Estimates, from a fitted model

For each compound: ML-estimated volume per atom [Å^3]; ML-estimated ΔH_f [eV/atom]; ML-estimated compression modulus [GPa]
NaFe₂BiRh₄S₁₀, 18.05 -0.62 80
GeTaTe₃ (P2₁, monoclinic), 27.3 -0.36 36
Cs4Ge2Pt7, 26.6 -0.39 50
LiTlC₄N₄, 19.04 0.20 12
MnH3C5O5, 11.30 -0.81 29
SrCsSe3 (P21/c), 34.2 -1.37 22
NiP2O4, 12.13 -1.89 64
Dy₂Se₄O₁₁, 14.64 -1.88 40
CaMg₂Li₂₄Cl₆O₁₂, 11.48 -2.23 62
Na3SeNO3, 14.41 -1.25 36
Hg₃S₂IF (C2/m, monoclinic), 25.1 -0.58 31
Na₄TiSn₂, 28.8 -0.25 25
TeH₆N₀.₅Cl₀.₅OF₅, 11.27 -1.25 15
RbLaAs₂O₇, 16.19 -2.27 49
Al₂O₁₉Sr₇Yb₆, 14.02 -3.50 130
MgCdSi₂As₄, 23.3 -0.29 71
ZnSb₂F₁₂ (P1̄, triclinic), 13.58 -2.41 24
NdBSi₂Te₇, 30.0 -0.44 26
Ba5In2F16, 16.02 -3.71 57
LiAs₂H₇V₂O₆, 10.60 -1.26 39
BaV₂SO₈, 13.32 -2.46 53
TbB₂N₂ (P4/mbm, tetragonal), 10.27 -1.26 150
Rb₃Zn₀.₈Cd₀.₂Br₅, 35.7 -1.79 13
MgScNiF₇, 12.05 -3.48 80
CuH₁₀C₄ClN₂, 9.44 -0.13 17
Eu₂ZrCuO₆, 12.46 -3.03 150
LiMnC₃N₃, 13.52 -0.10 32
AgSi₃N₃O, 12.25 -1.33 140
TlS₃, 25.1 -0.16 18
KEuTe₂O₈, 14.46 -1.88 75
Ba₃B₃.₆Au₂.₄O₁₁F₂, 13.93 -2.39 71
Li₄Mo₅H₄Te₂O₂₃ (C2, monoclinic), 12.31 -1.79 38